Within ML-PBEsol with spin–orbit coupling, NbIrGa [P-62m] is found to have a resistivity at 300 K of 80 μΩ cm.

Bi4CaTe5O [No. 71] was studied in ML-DFT-HSE06, where its predicted band gap equals 0.0 eV.

A (111)-oriented surface of Ga6Mg [No. 68] was studied in ML-DFT-PBEsol, where its work function equals 4.1 eV.

Mn3Sn [P4/nbm] was studied in ML-DFT-r2SCAN, where its resistivity at 300 K equals 56 μΩ cm.